Estimates, from a fitted model

For each compound: ML-estimated Debye temperature [kelvins]; ML-estimated ΔH_f [eV/atom]; ML-estimated highest optical phonon frequency [cm^-1]; ML-estimated shear modulus [GPa]
Ta5Se4 is 252 -0.67 238 49.1
Ti0.7Nb0.3 is 234 -0.02 272 24.9
Pb0.07Sn0.8Se0.2Te0.93 is 174 -0.31 134 18.3
Cr2SnC is 374 -0.08 609 64
Ce0.2Nd1.8CuO4 (I4/mmm) is 402 -2.9 559 70
Ca28In11 is 242 -0.39 199 15.8
Co0.2SiNi1.8O4 is 654 -2.1 914 86
CeSb2Si2C is 288 -0.40 723 42.5
GdSnPt is 235 -1.1 193 53
YSbPd2B2 is 312 -0.62 703 53
Ca2P is 361 -1.1 284 27.9
Y2Ir4S11 is 315 -1.0 417 53
Gd9Si6Ge is 283 -0.8 308 44.9
Ce2O is 247 -2.1 257 36.8
RbIn5S8 is 224 -0.9 358 20.5
GdBiAu2 is 143 -0.65 143 24.0
Rb3.57Gd2Cu0.43Se5 is 179 -1.7 213 14.6
Ho4.07MnMg0.93 is 203 -0.11 218 26.0
ZnCoPd7 is 292 -0.17 221 57
Ti0.9V0.1O2 is 683 -3.2 843 85
Mo4ReGe3 is 397 -0.17 322 107
TaGeRe is 303 -0.30 270 101
NiSb3 is 239 -0.17 230 39.8
MoTe1.8Se0.2 is 216 -0.36 306 30.2
CoSb4 (Ccce) is 262 -0.08 235 46.4
Nd2GeAs5 is 273 -0.9 254 38.6
Zn3Bi2 is 158 -0.02 181 15.1
TaTi2C2 is 517 -0.9 695 131
Ba2ScAsO6 is 531 -3.0 769 97
LiGe2 is 319 -0.19 328 27.5
Fe2W3C is 388 -0.02 581 138
Pb3S1.98Te0.02Se is 180 -0.50 80.0 28.4